Machine-learned estimates follow: all values approximate what the named method would give, and none is a calculation or measurement. Some random noise has been added.

Applied to the Cl interstitial at the boundary between Si(001) and a film of Pd (remark: an idealized interface), ML-predicted r2SCAN gives the segregation energy (best interface site versus semiconductor bulk, negative values favour pile-up) as -2.0 eV.
Here the best-site segregation energy for substitutional Si on the Ge site where TaRh3 (relaxed from COD 1537859) meets Ge(110) (remark: an idealized interface) is given by ML-predicted r2SCAN as -0.6 eV.
Note that the ML-predicted r2SCAN segregation energy (final minus initial energy as the dopant leaves the semiconductor interior for the best interface site) for interstitial Ni at the interface that Si(001) forms with Pt (fcc) (remark: an idealized interface) is -1.09 eV.
For an extra S atom between lattice sites at the buried interface of V2H-covered Si(001) (remark: an idealized interface), the best-site segregation energy (interface minus semiconductor interior) at the ML-predicted r2SCAN level of theory is -3.0 eV.
Within the ML-predicted r2SCAN approximation, the interface segregation energy (lowest-energy interface site minus semiconductor bulk site) for one Zr atom in an interstitial position at the buried interface of Yb-covered Ge(111) (remark: an idealized interface) takes the value -1.2 eV.
For Sn at a site normally held by Ge at the boundary between Ge(001) and a film of HfSi2 (remark: an idealized interface), the ML-predicted r2SCAN dopant segregation energy (best interface site relative to the semiconductor interior, negative if the interface is preferred) is -0.7 eV.
Density functional theory with ML-predicted r2SCAN puts the interfacial segregation energy for substitutional In at the interface between Pd2Ga and Si(110) (remark: an idealized interface) at -1.8 eV.
